Formula & Theory & Unrelaxed work of separation [J/m²] \\
\hline
ML PdSe$_2$ in contact with Ag(110) & ML-r2SCAN+rVV10 & 1.00 \\
ML MoSi$_2$N$_4$ in contact with V(110) & ML-r2SCAN+rVV10 & 1.10 \\